ML estimates for possibly hypothetical materials.

We ran ML-r2SCAN+U on Ni and V on each other's sites in NiV2O5 [C2/c] (charge: 0) and found that its site-exchange energy for two neighboring atoms is 1.0 eV.